(010) Zr2S3 surface (C2/m, no. 12) by ML-r2SCAN+rVV10 → workfunction 4.1 eV
(11-21) Sc3Pt5B2 surface (P-62m, no. 189) by ML-DFT (r2SCAN) → workfunction 4.2 eV
(10-3) Y3Al2Si4 surface (C2/m, no. 12) by ML-DFT (PBEsol) → workfunction 4.0 eV
(111) CaYSb4Pd4 surface (Fd-3m, no. 227) by ML-DFT (r2SCAN) → workfunction 3.9 eV
(011) ErPtSi surface (Pnma, no. 62) by ML-DFT (r2SCAN) → workfunction 3.1 eV
PaBi2Re (Ama2), (011) surface by ML-DFT (r2SCAN) → workfunction 4.0 eV
Pb3Ta2S4 (R-3m), (0001) surface by ML-r2SCAN+rVV10 → workfunction 3.6 eV
LaAuAl2 (Cmcm), (010) surface by ML-DFT (r2SCAN) → workfunction 2.8 eV
(102) YRuPtSi2 surface (P4mm, no. 99) by ML-DFT (PBEsol) → workfunction 4.3 eV
(010) Y10RuCd3 surface (Cmcm, no. 63) by ML-DFT (r2SCAN) → workfunction 3.1 eV
(001) ZrTi4As surface (C2/c, no. 15) by ML-DFT (r2SCAN) → workfunction 3.7 eV
(001) TaMo surface (P4_2/mmc, no. 131) by ML-DFT (r2SCAN) → workfunction 4.0 eV
(0001) NaPt2O6 surface (P-31m, no. 162) by ML-DFT (r2SCAN) → workfunction 5.7 eV
(11-1) Y3Ga3Fe2Ge3B2 surface (P1, no. 1) by ML-DFT (r2SCAN) → workfunction 4.0 eV
(30-31) Zr3Ru2IrIn3 surface (P-62m, no. 189) by ML-DFT (r2SCAN) → workfunction 4.1 eV
(10-10) ScRe2 surface (P6_3/mmc, no. 194) by ML-DFT (r2SCAN) → workfunction 3.6 eV
U3TiGe5 (P63/mcm), (21-31) surface by ML-DFT (r2SCAN) → workfunction 3.7 eV
La5GaGe2 (I4/mcm), (211) surface by ML-DFT (r2SCAN) → workfunction 2.8 eV
(102) Ni2BiO2 surface (I4/mmm, no. 139) by ML-DFT (r2SCAN) → workfunction 4.3 eV
(0001) Nd2CTe surface (P6_3/mmc, no. 194) by ML-r2SCAN+rVV10 → workfunction 5.0 eV
SrCu4Si3 (P4/mmm), (112) surface by ML-DFT (r2SCAN) → workfunction 4.0 eV
(100) Ta3Ti5Mo4 surface (C2/m, no. 12) by ML-DFT (PBEsol) → workfunction 3.7 eV
(10-1) Sr8Mn2FeN8 surface (C2/m, no. 12) by ML-DFT (PBEsol) → workfunction 2.3 eV
(201) Zr2AlSi2 surface (P4/mbm, no. 127) by ML-DFT (r2SCAN) → workfunction 4.2 eV
(010) In2AgAu3 surface (Cmcm, no. 63) by ML-r2SCAN+rVV10 → workfunction 4.4 eV
(0001) Lu2AsBr2 surface (P-3m1, no. 164) by ML-r2SCAN+rVV10 → workfunction 3.8 eV
(0001) Sc3NbP4 surface (P6_3/mmc, no. 194) by ML-DFT (r2SCAN) → workfunction 4.6 eV
(001) HoCu4Al surface (C2/m, no. 12) by ML-DFT (r2SCAN) → workfunction 4.0 eV
(11-20) Pd3O8 surface (R-3, no. 148) by ML-r2SCAN+rVV10 → workfunction 6.6 eV
(100) OTi4Ba8 surface (F-43m, no. 216) by ML-DFT (r2SCAN) → workfunction 2.3 eV
(20-1) Pd8AgTe2 surface (C2/m, no. 12) by ML-DFT (r2SCAN) → workfunction 4.7 eV
(100) Ca2PbN2 surface (P4_2/mbc, no. 135) by ML-r2SCAN+rVV10 → workfunction 3.5 eV